Estimates, from a fitted model

# ML-estimated E_g [eV]; ML-estimated Debye temperature Θ_D [kelvin]
CsCl0.95Br0.05 (Pm-3m, cubic): 8.0 170
Li2.8Y0.89Nb0.11Br6: 3.8 180
Zn0.73Mn0.27Al2S4: 3.4 400
TlPO0.8S3.2: 2.5 180
NaCu3TiTe4: 1.3 180
Ba3FeSe4Cl: 1.3 200
AuSI: 1.8 120
ScHS2: 2.6 320
Al2Bi3HO8: 3.2 330
Zn11Fe6Se14S6: 1.4 260
Ag3MoNO3: 2.2 180
ClHg2InO13Y6: 3.6 360
Al2PdBr8: 2.4 120
CaCd2H16Br6O8: 4.7 230
Mn0.94In0.01Cr0.02Rh0.03O: 3.5 470
Ge0.93Sn0.07O2: 4.5 530
LaSrSbS2F4: 2.8 290
Cs2NaBiI6: 1.8 110
Ag0.675Ga0.558Y0.062Ge0.365O2: 3.0 290
SrC0.97Li0.03O3: 6.5 410
K3Na12Al3Ge4S20: 3.3 260
Li2ZnSiSe4: 3.1 260
BAs0.95P0.05 (F-43m, cubic): 1.8 660
NaInSnSe4: 2.0 150